Machine-learned estimates follow: all values approximate what the named method would give, and none is a calculation or measurement. Some random noise has been added.

The binding energy that ML-HSE06 assigns to the nearest-neighbour configuration of an interstitial Cu atom and a single Al interstitial in rutile GeO2 (remark: all defects neutral) is -0.4 eV.
Estimated binding energy (separated minus paired, all defects neutral) for a pair of adjacent defects in monolayer WS2 comprising the Al-on-W substitution and an empty W lattice site (ML-HSE06): 0.7 eV.
Here the binding energy (neutral pair relative to its separate neutral parts, positive if bound) for the O monovacancy immediately neighbouring P at a site normally held by Ga in β-Ga2O3 is given by ML-HSE06 as about -0.1 eV.
For reference, the ML-HSE06 pair binding energy (energy of the isolated neutral defects minus that of the neutral pair) for one Bi atom in place of a host C atom as a nearest neighbour of Sn substituting for Si in SiC (F-43m) is 0.0 eV.
Entry for the nearest-neighbour pair of Co substituting for B and one Fe atom in an interstitial position in BAs (F-43m): ML-HSE06 pairing energy (isolated neutral defects minus neutral pair, positive if bound) = 1.7 eV.
The ML-HSE06 prediction for the defect binding energy (pair and separate parts all uncharged, positive means bound) of the 1NN complex of the Ta interstitial with Be substituting for Ce in fluorite CeO2 is about 6.36 eV.
Here the pairwise binding energy for Te at a site normally held by O next to a single Hf interstitial in bixbyite Sc2O3 (remark: all defects neutral) is given by ML-HSE06 as 0.79 eV.
For a system consisting of monolayer MoS2 with the Br_S substitutional defect sitting right next to the Cu adatom (remark: all defects neutral), the ML-HSE06 pairwise binding energy is about 1.71 eV.
Evaluating the neutral-state binding energy for Se substituting for O immediately neighbouring a vacancy on the O sublattice in monoclinic ZrO2 with ML-HSE06 gives 0.7 eV.
The value we adopt for the ML-HSE06 pairing energy (isolated neutral defects minus neutral pair, positive if bound) of the V_Si defect adjacent to Mn at a site normally held by Hf in HfSiO4 (I41/amd) is 2.6 eV.
Applied to the Si_Sb substitutional defect directly beside the H interstitial in GaSb (F-43m), ML-HSE06 gives the pair binding strength (energy by which the neutral pair lies below its separate neutral constituents) as about 1.26 eV.
Within the ML-HSE06 approximation, the binding energy (cost of moving the two defects far apart, all species neutral) for bixbyite Y2O3 containing C occupying one Y site and an interstitial Nb atom as nearest neighbours takes the value 6.3 eV.
Result for the nearest-neighbour pair of an extra Cl atom between lattice sites and the Fe_i defect in wurtzite ZnO, ML-HSE06 level, binding energy (cost of moving the two defects far apart, all species neutral): 2.8 eV.
